Estimates, from a fitted model

Columns: ML-estimated Debye temperature [K]; ML-estimated room-temperature thermal conductivity [W/(m K)]; ML-estimated formation enthalpy [eV/atom]; ML-estimated bulk modulus [GPa]; ML-estimated volume per atom [Å³]
La3Pt4Ge4 is 230 6.4 -1.04 130 21.0
Nd3Cu4Sb4 is 260 14.5 -0.73 76 21.9
Cs2Ni3S4 is 180 1.73 -0.86 24.8 24.4
TmMo6S8 is 340 2.20 -0.98 104 17.83
TmFe2B2C is 460 14.0 -0.47 188 10.72
YB3S is 640 25.5 -0.94 138 11.92
Al13Ca is 430 59 -0.10 70 18.33
LiSb2Rh is 260 12.6 -0.56 79 19.23
Nb0.17Ru1.83 is 480 43.1 -0.06 300 13.97
Ta0.55Mo0.45 is 320 81 -0.17 225 16.81
La3CeSn6As6P5 is 250 1.50 -0.73 61 24.8
Cd2Ge is 230 12.1 0.01 59 22.7
Hf0.943Zr0.057Br0.97O0.01 is 190 1.62 -1.23 46.7 24.7
Sr3Al2Sb4 is 220 1.52 -0.85 39.3 31.8
CeCrSi3 is 370 3.86 -0.57 104 16.92
YbOs2 is 230 10.3 -0.23 215 17.53
V3Bi4Fe3 is 210 4.29 0.02 70 18.67
AsLaOW is 280 3.73 -1.86 104 18.85
Ge0.97Cd0.03Te is 210 1.59 -0.21 36.4 27.4
Ho5FeRh4As is 230 6.4 -0.84 110 19.63
CeSiAs2 is 280 3.55 -0.90 73 23.2
PrSnO is 240 12.2 -2.30 70 22.1
LuSrPO is 320 3.08 -2.52 87 20.0
Sr2PrClO4 is 350 2.18 -2.95 82 17.30
Co0.1Ta0.9 is 270 19.2 -0.06 206 17.44
cubic ZrNb2 [Fd-3m] is 200 15.8 -0.04 142 19.80
monoclinic BaAsSe3 [P2_1/c] is 180 0.72 -1.08 26.0 29.4
Fe0.78Co0.22Sb2S4 is 240 1.28 -0.37 37.8 21.5
La2Hf4O is 200 1.81 -0.91 88 23.2
Rb2Cd3C12N16 is 190 2.29 0.21 16.2 17.91
CsLi4LuW3O13 is 320 1.46 -2.56 63 13.51
K2Sb2Ru2O is 200 3.02 -0.70 38.3 24.7